Surrogate-model predictions for materials that may not exist (not calculations):

We ran ML-r2SCAN+rVV10 with HSE06 band edges on Pt(111)/ML BiOCl (remark: this method failed a lab check) and found that its electron injection barrier is 0.5 eV.